Machine-learning estimates, not calculations

{"formula": "Pm-3m TiIr3(110) on Pnma Nb2C(011)", "xc": "ML-estimated r2SCAN+rVV10", "work of interfacial separation [J m-2]": 4.2}